Estimated by a model fitted to DFT

crystal  symmetry  case  theory  remark  result
corundum (Al2O3)  -  Ge_Al-Nb_Al pair  ML-estimated HSE06  shallow levels aren't counted  E(-3/-4) − E_VBM 8.07 eV
4H-SiC  -  Al atom occupying a Si site next to F on the C site  estimated HSE06  shallow levels aren't counted  +2/0 thermodynamic level (from VBM) 1.56 eV
HfO2  Pca21  Na at an interstitial site adjacent to the Se_O substitutional defect  ML-predicted HSE06  shallow levels aren't counted  thermodynamic charge transition level (+3/+1) from the valence band 1.64 eV
wurtzite ZnO  P63mc  Ag substituting for Zn next to one C atom in place of a host O atom  estimated HSE06  shallow levels aren't counted  thermodynamic +1/0 level above the valence band 1.63 eV